formula; symmetry; theory; result
PrCoGe2Ir2Pt2; Pmn21; ML-DFT-r2SCAN; Drude plasma frequency 2.4 eV
Sr2ZrRhO6; C2/m; ML-DFT-r2SCAN; Drude plasma frequency 1.8 eV
La2HfTlTc2; P-3; ML-DFT-r2SCAN; Drude plasma frequency 2.9 eV
Ca4YGa3AgPd2; P4/mmm; ML-DFT-r2SCAN; Drude plasma frequency 4.0 eV
Zr2ZnRu3; P4/mmm; ML-DFT-r2SCAN; Drude plasma frequency 5.4 eV
Pr5Ta2TiNi19; Fd-3m; ML-DFT-r2SCAN; Drude plasma frequency 2.2 eV
RhNiCu; C2/m; ML-DFT-r2SCAN; Drude plasma frequency 4.7 eV
TiNi2Mo2Rh3; I-4m2; ML-DFT-r2SCAN; Drude plasma frequency 4.4 eV
Sm2Zn6Ge3; P-62m; ML-DFT-r2SCAN; Drude plasma frequency 1.8 eV
La6RuPt2; P21/c; ML-DFT-r2SCAN; Drude plasma frequency 1.8 eV
Sr2MnAlTe5; Cmc21; ML-r2SCAN+rVV10; Drude plasma frequency 1.1 eV
Sc7Al22Fe5Ir14Rh4; C2/c; ML-DFT-r2SCAN; Drude plasma frequency 2.0 eV
Ba5Ag2Au; R-3c; ML-DFT-r2SCAN; Drude plasma frequency 1.8 eV
Rh6FeGe; Pm-3; ML-DFT-r2SCAN; Drude plasma frequency 3.3 eV
trivanadium silicide (V3Si); Pm-3n; ML-DFT-r2SCAN; Drude plasma frequency 3.6 eV
CaRu2CP; Cmcm; ML-DFT-r2SCAN; Drude plasma frequency 3.3 eV
Sr3Ag5Pd7Au2; R3; ML-DFT-r2SCAN; Drude plasma frequency 3.5 eV
S6Cu5Pd; Cmmm; ML-DFT-r2SCAN; Drude plasma frequency 2.9 eV
Hf2Al; R-3m; ML-DFT-r2SCAN; Drude plasma frequency 3.7 eV
V2MnB2; Immm; ML-DFT-r2SCAN; Drude plasma frequency 3.6 eV
Ca8In; I4/mmm; ML-DFT-r2SCAN; Drude plasma frequency 2.8 eV
La6Sc18Fe3NiP8; Cm; ML-DFT-r2SCAN; Drude plasma frequency 1.2 eV
Sr4SF3; R-3m; ML-r2SCAN, from the Fermi surface; mean plasma frequency 2.6 eV
PrYAl20Ni4; Pmmm; ML-DFT-r2SCAN; Drude plasma frequency 3.7 eV
Ca16Cu7AgN15; R-3m; ML-DFT-r2SCAN; Drude plasma frequency 1.1 eV
YCuAlP; Pmmn; ML-r2SCAN+rVV10; Drude plasma frequency 3.7 eV
MgAuGa2; P-3m1; ML-DFT-r2SCAN; Drude plasma frequency 6.9 eV
MgRu4Al3; P4/mmm; ML-DFT-r2SCAN; Drude plasma frequency 6.5 eV
Mg3Cu8In; P3m1; ML-DFT-r2SCAN; Drude plasma frequency 5.7 eV
La3Ge2; Cmcm; ML-DFT-r2SCAN; Drude plasma frequency 1.9 eV
MnZn12Fe2Pd15; P4/mmm; ML-DFT-r2SCAN; Drude plasma frequency 4.5 eV
La2SiAs; Cmcm; ML-DFT-r2SCAN; Drude plasma frequency 2.3 eV